Estimates, from a fitted model

# ML-estimated formation energy [eV/atom]; ML-estimated melting temperature T_m [K]
Pr0.97Nd0.03B5.87: -0.50, 2900
Lu2Ni17: -0.23, 1700
TiBaP2 [P4/nmm, No. 129]: -1.21, 1800
Co7Sn2: -0.03, 1400
SrAs6: -0.34, 910
Ge3Sb2S6: -0.35, 840
ReSiO4: -2.25, 1600
BiS0.14Se0.86I: -0.36, 810
Nb2As [P-31m, No. 162]: -0.58, 2200
CsK2Tl2Cl9: -1.48, 620
CsAuI4: -0.66, 640
NaEuF4 [P-6, No. 174]: -3.81, 1200
Ti3As4: -0.86, 1600
P0.83Sn0.17: -0.07, 910
Sc3Nb3W2O18: -2.97, 1900
ScI3: -1.40, 1000
Ag8TeO6: -0.39, 960
Ag7IO7 [Pbca, No. 61]: -0.26, 880
SrBr2O6: -0.82, 780
Hf0.99Y0.01O2: -3.91, 3000
Ag3Ga7 [Im-3m, No. 229]: -0.04, 550
LuTe3: -0.91, 1400
ErHg3: -0.43, 1100
CsIF2: -1.98, 570
Li0.96Ba0.04Sn: -0.37, 810
Ge6Re: -0.01, 1100
BeFe2: -0.12, 1700
Na3V2: 0.21, 760
Zr0.57Ti0.43N: -1.86, 3100
La0.8Fe1.2O3: -2.62, 1800
Rb2TbCl5: -2.49, 980
PtI2: -0.16, 800